Machine-learning estimates, not calculations

With estimated r2SCAN+rVV10, we obtain for Fm-3m VN(100) on Im-3m Ta(110) an ideal work of separation (W_sep) of 3.67 J m⁻².
Calculations on CoAl(110) on Zr-ended SrZrO3(010) (orthorhombic perovskite structure) with estimated r2SCAN+rVV10 (remark: this method failed a lab check: a work of adhesion's change between two substrates) yield a separation work of 1.32 J m⁻².
Calculations on Fm-3m K2PtCl6(111) on P63/mmc K3Sb(0001) with estimated r2SCAN+rVV10 yield an ideal work of separation (W_sep) of 0.6 J m⁻².
Calculations on rhombohedral ZnPdF6(0001) deposited on rhombohedral AlF3(0001) with estimated r2SCAN+rVV10 yield an ideal work of separation (W_sep) of 0.48 J m⁻².
Calculations on P63/mmc Ta2GaC(0001) on P6/mmm FeSn(0001) with estimated r2SCAN+rVV10 yield an ideal work of separation (W_sep) of 4.79 J m⁻².
Calculations on cubic Ca(100) deposited on L12 HfIr3(111) with estimated r2SCAN+rVV10 yield an ideal work of separation (W_sep) of 2.5 J m⁻².
Calculations on the interface between Pb(111) and TeO2(101) with estimated r2SCAN+rVV10 (remark: this method failed a lab check: a work of adhesion's change between two substrates) yield a separation work of 0.36 J m⁻².
With estimated r2SCAN+rVV10, we obtain for L10 NbIr(101) deposited on cubic AuZn(110) an ideal work of separation (W_sep) of 3.27 J m⁻².
With estimated r2SCAN+rVV10, we obtain for tetragonal CoPt(001) deposited on tetragonal BaWO4(001) (remark: this method failed a lab check: work of separation) an ideal work of separation (W_sep) of 0.96 J m⁻².
With estimated r2SCAN+rVV10, we obtain for hexagonal NbAu2(11-20) deposited on L12 ThRh3(100) an ideal work of separation (W_sep) of 4.41 J m⁻².
Calculations on orthorhombic SrCO3(101) deposited on SiO2(001) (P4_12_12) with estimated r2SCAN+rVV10 yield an ideal work of separation (W_sep) of 1.54 J m⁻².
Calculations on Cmcm CaSO4(001) on P-3m1 MgI2(0001) with estimated r2SCAN+rVV10 yield an ideal work of separation (W_sep) of 0.21 J m⁻².
Calculations on P213 PdGa(100) on I4/mcm Fe2B(001) with estimated r2SCAN+rVV10 yield an ideal work of separation (W_sep) of 3.33 J m⁻².
Calculations on tetragonal TiAl(110) deposited on fcc Co(111) with estimated r2SCAN+rVV10 yield an ideal work of separation (W_sep) of 4.07 J m⁻².
Calculations on Rh(001) on ZrN(110) (rock salt structure) with estimated r2SCAN+rVV10 (remark: this method has passed no lab check, and failed one on pairs that react) yield a separation work of 4.58 J m⁻².
Calculations on the interface between Cd(0001) and Mo2N(101) with estimated r2SCAN+rVV10 (remark: this method has passed no lab check, and failed one on pairs that react) yield a separation work of 1.77 J m⁻².